Surrogate-model predictions

ML-predicted r2SCAN+rVV10 predicts that the PtSe$_{2}$(0001) [P$\bar{3}$m1]/InTe(111) [Fm$\bar{3}$m] interface has an interface separation energy of 0.5 J/m^2.

ML-predicted r2SCAN+rVV10 gives the Pt$_{2}$Ge$_{3}$(100) [Pnma]/SiC(111)B [F$\bar{4}$3m] interface (remark: this method failed a lab check: work of separation) an interface separation energy of 3.2 J/m^2.